Surrogate-model predictions for known or invented materials (not first-principles results):

rhombohedral IrCa$_4$O$_6$ [R$\bar{3}$c, rhombohedral] by ML-r2SCAN meta-GGA => mean linear CTE at room temperature 12 ppm/K
Hf8SnGe7 [Pnma] by ML-r2SCAN, quasi-harmonic to first order => mean linear thermal expansion coefficient at room temperature from r2SCAN 9 ppm/K
trigonal Mo$_5$Zn$_3$Sc$_2$O$_{16}$ [P$\bar{3}$1m, trigonal] by ML-r2SCAN+U => mean linear CTE at room temperature 6 ppm/K
hexagonal InNiY [P$\bar{6}$2m, hexagonal] by ML-r2SCAN meta-GGA => mean linear CTE at room temperature 13 ppm/K
cubic ZrNbRu$_2$ [Fm$\bar{3}$m, cubic] by ML-r2SCAN meta-GGA => mean linear CTE at room temperature 8 ppm/K
tetragonal PtMnTi$_2$ [P4/mmm, tetragonal] by ML-r2SCAN meta-GGA => mean linear CTE at room temperature 10 ppm/K
tetragonal Ga$_2$TeS$_2$ [I4$_1$md, tetragonal] by ML-r2SCAN+rVV10 => mean linear CTE at room temperature 9 ppm/K
tetragonal Pd$_8$Sb [I4/mmm, tetragonal] by ML-r2SCAN, quasi-harmonic to first order => mean linear thermal expansion coefficient at room temperature from r2SCAN 13 ppm/K
orthorhombic Sn$_3$HfO$_8$ [Pmn2$_1$, orthorhombic] by ML-r2SCAN, quasi-harmonic to first order => mean linear thermal expansion coefficient at room temperature from r2SCAN 3 ppm/K
orthorhombic PtBaTe [Immm, orthorhombic] by ML-r2SCAN meta-GGA => mean linear CTE at room temperature 14 ppm/K
hexagonal RhPo [P6$_3$/mmc, hexagonal] by ML-r2SCAN, quasi-harmonic to first order => mean linear thermal expansion coefficient at room temperature from r2SCAN 13 ppm/K
SrLiCaBe5Al4N9 [P4/m] by ML-r2SCAN, quasi-harmonic to first order => mean linear thermal expansion coefficient at room temperature from r2SCAN 8 ppm/K
rhombohedral Zr$_3$ScC$_2$ [R$\bar{3}$m, rhombohedral] by ML-r2SCAN, quasi-harmonic to first order => mean linear thermal expansion coefficient at room temperature from r2SCAN 6 ppm/K
rhombohedral TiSc$_4$S$_8$ [R$\bar{3}$m, rhombohedral] by ML-r2SCAN, quasi-harmonic to first order => mean linear thermal expansion coefficient at room temperature from r2SCAN 17 ppm/K
MgNiO3 [C2/m] by ML-r2SCAN, quasi-harmonic to first order => mean linear thermal expansion coefficient at room temperature from r2SCAN 6 ppm/K
cubic Ga$_4$N [Pm$\bar{3}$m, cubic] by ML-r2SCAN meta-GGA => mean linear CTE at room temperature 18 ppm/K
cubic SiRhS [F$\bar{4}$3m, cubic] by ML-r2SCAN, quasi-harmonic to first order => mean linear thermal expansion coefficient at room temperature from r2SCAN 8 ppm/K
rhombohedral ordered Mg$_{0.5}$Cd$_{0.5}$S [R32, rhombohedral] by ML-r2SCAN+rVV10, quasi-harmonic to first order => mean linear thermal expansion coefficient at room temperature from r2SCAN 6 ppm/K
Cs3KLi2V2O8 [P42/m] by ML-r2SCAN, quasi-harmonic to first order => mean linear thermal expansion coefficient at room temperature from r2SCAN 24 ppm/K
rhombohedral CRuO$_3$ [R$\bar{3}$m, rhombohedral] by ML-r2SCAN, quasi-harmonic to first order => mean linear thermal expansion coefficient at room temperature from r2SCAN 5 ppm/K
monoclinic scandium pyrogermanate [C2/m, monoclinic] by ML-r2SCAN, quasi-harmonic to first order => mean linear thermal expansion coefficient at room temperature from r2SCAN 2 ppm/K
Ba2V9Ni8Pd3 [Pm-3n] by ML-r2SCAN, quasi-harmonic to first order => mean linear thermal expansion coefficient at room temperature from r2SCAN 11 ppm/K
Y3Th2Te2 [P-31m] by ML-r2SCAN, quasi-harmonic to first order => mean linear thermal expansion coefficient at room temperature from r2SCAN 11 ppm/K
cubic beryllium selenide [Fm$\bar{3}$m, cubic] by ML-r2SCAN, quasi-harmonic to first order => mean linear thermal expansion coefficient at room temperature from r2SCAN 18 ppm/K